{"compound": "amorphous Ta56Si24Y13Ti7 oxide", "method": "ML-DFT (r2SCAN)", "remark": "a learned potential made the glass", "form. energy [eV/atom]": -3.0}
{"compound": "amorphous Ga62Ta38 oxide", "method": "ML-DFT (r2SCAN)", "remark": "a learned potential made the glass", "form. energy [eV/atom]": -2.6}